Within ML-DFT (r2SCAN), Ti2Nb3Si4 [R-3] is found to have an elastic constant (C33) of 338 GPa. Ce2IrIn8 [P4/mmm, tetragonal] was studied in ML-DFT (r2SCAN), where its elastic constant (C33) equals 126 GPa. Within ML-DFT (r2SCAN), ScTi5Pd6 [Immm, orthorhombic] is found to have an elastic constant (C33) of 217 GPa. Within ML-DFT (r2SCAN), Sr3Sn4Sb [I4/mcm, tetragonal] is found to have an elastic constant (C33) of 67 GPa.